TiS3(001)/SiGe(110) by ML-r²SCAN+rVV10 with HSE06 band edges → barrier height for holes going from TiS3 to SiGe -0.26 eV
MoO3(100)/PrSF(001), fit 2 by ML-r²SCAN+rVV10 with HSE06 band edges (remark: 4f levels left out) → barrier height for holes going from MoO3 to PrSF -2.24 eV
cubic CdSe(110)/SnO2(110), fit 2 by ML-r²SCAN+rVV10 with HSE06 band edges → barrier height for holes going from CdSe to SnO2 2.12 eV
monoclinic HfZrO4(001) [ferroelectric hafnia (100)]/MgF2(110), fit 2 by ML-r²SCAN+rVV10 with HSE06 band edges → barrier height for holes going from HfZrO4 to MgF2 2.43 eV